Estimates, from a fitted model

For each compound: ML-estimated average volume per atom [Å³]; ML-estimated polycrystalline bulk modulus [GPa]
MnLa2SrO6, 13.50 131
CeAuSi, 22.2 91
Rb2TeF6, 18.12 19.2
La3B2Cl3O6, 15.89 80
Rh21Si2B6, 12.16 259
OPd2Mn, 13.00 148
MnYCsS3, 27.5 32.7
Si2Au, 17.73 113
Sc3V7Na6S14, 17.93 65
Ni3Te4 (C2/m), 20.4 68
HgCs2C4N4, 26.8 12.0
CoH5C3BrO5, 11.46 19.3
MoCoP8 (P-31c), 14.39 157
Zr3Nd7, 30.7 41.8
MoTl2LiCl6 (Fm-3m), 25.0 25.1
PtCs3F7, 20.1 24.5
Ni7Pr2As4, 15.13 132
VC4NCl14, 24.0 9.9
PbAgLa, 27.1 59
Zn2LaSrO6, 12.70 124
Sn6Na5HO2F26, 13.56 40.7
PdBr4, 28.5 14.6
Sr3As6N8O6, 14.47 63
Nd7P6H4O24, 12.41 95
CaFeAgF6, 13.75 62
Si3Pt5 (Cmmm), 14.93 222
NbSiRh2, 14.06 236
Ba2Li2As12Pb7O40, 14.49 59
MnBaAs2O8, 13.89 61
C8HCl6Br2O3Hf, 20.9 9.4
H4C6SeO3F, 11.28 13.9
CuTi2Lu2S2O14, 12.50 85